All values below are estimates from a machine-learned model of what the named method would give, not calculations or measurements. Some random noise has been added.

Q: What is the ML-r2SCAN segregation energy (minimum dopant energy over interface sites minus its energy within the semiconductor) for one vanadium atom in an interstitial position at the Mo3Ge/Si(110) interface (remark: an idealized interface)? A: -2.8 eV.
Turning to one Hf atom in an interstitial position at the interface between amorphous Ga2O3 and Ge(001) (remark: an idealized interface; a learned potential made the glass), the ML-r2SCAN dopant segregation energy (best interface site relative to the semiconductor interior, negative if the interface is preferred) amounts to -7.9 eV.
System: Sb substituting for O immediately neighbouring Re at a site normally held by Mg in rock-salt MgO (remark: all defects neutral); functional: ML-HSE06; defect-pair binding energy: about 4.9 eV.
In the ML-r2SCAN description of a layer of RuAl(110) on a substrate of MoC(10-10) (tungsten carbide structure) with 2.7 atoms/nm² of Ti sandwiched between them (remark: not checked against measurements), the work of adhesion (energy per area to part the interface into relaxed surfaces, leaving the impurity where the energy is lower) is 2.7 J/m².
[ML-r2SCAN] The best-site segregation energy (interface minus semiconductor interior) for a single Mn interstitial at the interface between Ta2Co and Si(111) (remark: an idealized interface) is about -2.52 eV.
